Estimates for ideal, clean interfaces

crystal	method	remark	result
Zr(0001) on a NbSi2(11−21) (C40 structure) substrate	surrogate r²SCAN+rVV10	this method has passed no lab check, and failed one on pairs that react	ideal work of separation (W_sep) 4.2 J m⁻²
Ni3Ge(100)/ZrRu(100) interface	surrogate r²SCAN+rVV10	-	separation work 4.9 J m⁻²
Pbcn FeAl3Si2(001) on I-42m Cu2HgSiTe4(001)	surrogate r²SCAN+rVV10	this method failed a lab check: work of separation	separation work 1.5 J m⁻²
NiB(110)/PbClF(001) interface	surrogate r²SCAN+rVV10	this method failed a lab check: work of separation	separation work 0.7 J m⁻²
MoP(10-11)/Sc2Te3(001) interface	surrogate r²SCAN+rVV10	this method failed a lab check: work of separation	separation work 1.5 J m⁻²
β-Co(110)/ZrSe3(001) interface	surrogate r²SCAN+rVV10	this method failed a lab check: work of separation	separation work 1.8 J m⁻²
HfB12(111)/Ni2In3(01-11) interface	surrogate r²SCAN+rVV10	-	separation work 2.5 J m⁻²
Cmcm ScSi(010) on Pm-3m Ba3SnO(111)	surrogate r²SCAN+rVV10	-	separation work 1.4 J m⁻²
V3S(101)/Th(100) interface	surrogate r²SCAN+rVV10	-	separation work 2.8 J m⁻²
Pd(111)/PtF4(010) interface	surrogate r²SCAN+rVV10	this method failed a lab check: work of separation	separation work 1.4 J m⁻²
Immm CsO(010) on Cc Cu2GeS3(010)	surrogate r²SCAN+rVV10	-	separation work 0.6 J m⁻²
ZnSe2(100)/P(010) interface	surrogate r²SCAN+rVV10	-	separation work 0.3 J m⁻²
Ce(111) on a ThO2(111) (fluorite structure) substrate	surrogate r²SCAN+rVV10	this method failed a lab check: a work of adhesion's change between two substrates	ideal work of separation (W_sep) 1.3 J m⁻²
V3Ge(110)/HfW2(111) interface	surrogate r²SCAN+rVV10	-	separation work 5.8 J m⁻²
R-3 Mo3Te4(01-12) on F-43m LiAlGe(110)	surrogate r²SCAN+rVV10	this method failed a lab check: work of separation	separation work 0.7 J m⁻²
Cu3Ge(001)/Ta2Se(001) interface	surrogate r²SCAN+rVV10	-	separation work 0.8 J m⁻²
I41/amd YVO4(100) on P63/mmc Sc2O2S(0001)	surrogate r²SCAN+rVV10	-	separation work 0.9 J m⁻²
SmRh(100)/Cu3Au(100) interface	surrogate r²SCAN+rVV10	-	separation work 3.6 J m⁻²
YPO4(110)/NiF2(100) interface	surrogate r²SCAN+rVV10	-	separation work 1.8 J m⁻²
BP(100)/SiC(110) [F-43m] interface	surrogate r²SCAN+rVV10	-	separation work 3.8 J m⁻²
KMgF3(100)/PrOBr(001) interface	surrogate r²SCAN+rVV10	-	separation work 0.4 J m⁻²
LaB6(111)/tetragonal MoO2(101) interface	surrogate r²SCAN+rVV10	-	separation work 2.3 J m⁻²
P63/mmc PtSn(10-11) on Fm-3m SrS(100)	surrogate r²SCAN+rVV10	this method failed a lab check: work of separation	separation work 1.1 J m⁻²
InP(110)/ZnIn2Te4(001) interface	surrogate r²SCAN+rVV10	-	separation work 0.7 J m⁻²